Estimates, from a fitted model

ML-estimated thermal conductivity [W m⁻¹ K⁻¹]:
sodium bismuth oxide (Na₅BiO₄), 1.95
Ge₀.₄₇Ti₀.₅₃, 4.91
calcium hafnium palladium oxide (CaHfPd₂O₇) (C2, #5), 4.51
LaTbO4, 4.14
Ga₀.₉B₀.₁N, 18.2
potassium silver sulfide (KAg₃S₂), 0.470
ZnY2Te4, 1.37
lutetium neodymium oxide (Lu₃Nd₅O₁₂), 2.87
cesium bismuth oxide (CsBiO₂), 1.10
TaHF₆, 1.75
sodium yttrium niobium chloride (Na₁.₂Y₀.₃₂Nb₀.₆₈Cl₆), 0.71
lanthanum erbium iodide (La₀.₉₉₅Er₀.₀₀₅I₃), 0.70
SrGeS₃, 1.20
yttrium silver sulfide (YAgS₂), 1.17
NbCu₃Se₂.₉S₁.₁, 2.63
BeGeP₂, 56
barium lanthanum fluoride (Ba₁.₅La₀.₀₀₁F₁.₅), 26.1
AlC₀.₄N₀.₆, 31.9
CsAg5S3 (P42/mnm), 0.231
neodymium erbium vanadium oxide (Nd₀.₀₁Er₀.₉₉VO₄), 7.3
potassium bismuth telluride (KBiTe₂), 0.78
Sr0.98Eu0.02Pt5, 30.2
scandium tin telluride (Sc₂SnTe), 14.2
magnesium zirconium iridium antimonide (Mg₀.₁₁₂Zr₁.₀₀₈Ir₀.₉₈Sb₀.₉), 6.3